Estimates, from a fitted model

Columns: ML-estimated dielectric constant; ML-estimated high-frequency permittivity
Cs3LiAs2O7 7.7, 2.66
Dy₀.₅Ho₁.₅O₃ 12.6, 3.60
KCoH₃ 9.3, 4.52
Mn₂H₁₀C₂Se₃O₂₀ 6.4, 2.69
BaAl₂GeO₃N₂ 10.6, 3.49
SrClI 8.8, 3.61
HoMnCl₀.₆O₂.₄ 14.8, 4.02
Sb₂Cr₃O₁₂ (P2₁/c) 8.2, 4.28
AsTeCl₉ 6.3, 3.78
Pr₀.₂Y₀.₈TiO₃ 16.2, 4.42
Bi₀.₈La₀.₂SbO₄ (C2/c) 20.3, 4.79
HoNbGeO6 18.7, 4.39
Ba₂Mg₀.₇Zn₀.₃WO₆ 19.6, 4.17
Sr5Ta3.76Nb0.24O15 34.8, 4.12
CaV₃.₄P₀.₆O₁₁ 11.3, 3.93
K₄Mg₂PdF₁₀ 5.6, 1.98